Estimates, from a fitted model

# ML-estimated Debye temperature [kelvin]; ML-estimated shear modulus [GPa]; ML-estimated enthalpy of formation [eV per atom]; ML-estimated atomic volume [Å³]; ML-estimated modulus of compression [gigapascals]
Y0.99V0.01Zn | 302 35.7 -0.44 22.7 64
BaMn1.9Co0.1Sb2 | 207 21.9 -0.61 27.7 38
WBrO5 | 239 20.9 -1.1 15.31 34
Sr3Rh4Ge4 | 252 37.2 -0.76 21.1 90
Ta0.8Sn0.2Se0.8Te0.2 | 210 38.9 -0.68 22.1 76
Ba2Li4Ca6Sn5 | 254 22.0 -0.65 29.7 33
Na2P3H27Br8 | 187 5.1 -0.36 15.70 9
LaPt2P2 | 275 60 -1.1 17.45 140